non-crystalline Si-Zr-La (24 at.% Zr and 16 at.% La, balance Si)
functional: ML-r²SCAN
remark: a learned potential made the glass; the modulus is about 15% above a fully relaxed glass's
E: 100 GPa

non-crystalline Si-Se-S-Ga (31 at.% Se, 26 at.% S and 11 at.% Ga, balance Si)
functional: ML-r²SCAN+D3
remark: a learned potential made the glass
predicted bandgap without tail states: 2.14 eV

Rb<sub>2</sub>TiTeO<sub>6</sub> in Fm-3m
functional: ML-HSE
predicted VBM–CBM gap: 2.76 eV

Cs<sub>2</sub>EuI<sub>4</sub> in Cmmm
functional: ML-r²SCAN+rVV10
predicted VBM–CBM gap: 1.12 eV